Estimates, from a fitted model

Columns: ML-estimated Debye temperature [K]; ML-estimated bulk modulus [GPa]; ML-estimated enthalpy of formation [eV per atom]; ML-estimated thermal conductivity [W/(cm K)]; ML-estimated highest phonon frequency [cm⁻¹]
Pb₁₁Ce₇Li₅: 171 51 -0.62 0.0390 240
Cd₂CeSi₂: 277 75 -0.40 0.071 350
NbGeGa: 392 140 -0.42 0.124 280
CdMn₆Ga₆: 364 94 -0.17 0.096 270
SrSiAu: 242 68 -0.65 0.148 300
EuMgGa (P63mc): 246 38.0 -0.45 0.0225 220
Fe0.45Co0.55As2: 464 138 -0.29 0.071 340
Be2NiAg3SbO7: 391 142 -1.51 0.0216 850
Sn₂NiAs₂: 261 83 -0.21 0.237 220
Si₁.₈Sn₀.₂Mo: 679 195 -0.40 0.178 440
NiPbYO₄: 342 125 -2.14 0.0227 630
Si₂Ni₆N: 386 198 -0.38 0.221 610
Co₂V₅: 486 206 -0.16 0.192 350
CrGdGe₃: 274 87 -0.48 0.0444 280
Sr₂CuTe₀.₉₃W₀.₀₇O₆: 391 128 -2.19 0.0271 770
CrVTiO₃: 567 155 -2.42 0.054 600